A fitted model's guesses

Compound  Symmetry  System  Functional  Remark  Result
Cr5Zn3  Im-3m  -  ML-PBEsol  -  largest local moment 1.43 Bohr magnetons
Ra2GeSe2F2  P-4m2  -  ML-r²SCAN+rVV10 shifted to the HSE06 gap  -  birefringence at a wavelength of 589 nm 0.57
SrZn13  Fm-3c  -  ML-r2SCAN  -  imaginary part of the dielectric constant due to interband transitions at 3 eV 18.4
Ba6MgSn2PtO3  C2/m  -  ML-r²SCAN+U  -  zero-point energy correction 25.0 meV atom⁻¹
SmSI-type hafnium nitride chloride  -  at 300 K  ML-r²SCAN+rVV10  -  κ_lat 14.6 W m-1 K-1
Cd4Sb2Te  I-42d  -  ML-r²SCAN+rVV10  -  net magnetic moment μ 0.000 Bohr magnetons per atom
MgHfN2  R-3m  H at an interstitial site  ML-HSE06  further charges may be stable  donor ionization energy (1+/0) 0.00 eV
LuPdPO  P4/nmm  -  ML-r2SCAN  -  min. plasma freq. 0.79 eV